# Values estimated by a neural network (not first-principles results)

According to ML-r2SCAN, the (121) surface of Ca40Zn7GeN32 [Imm2, #44] has a surface energy of 0.9 J m-2.
According to ML-r2SCAN+rVV10, the (100) surface of Sr2NiAsN [P4/mmm] has a surface energy of 1.0 J m-2.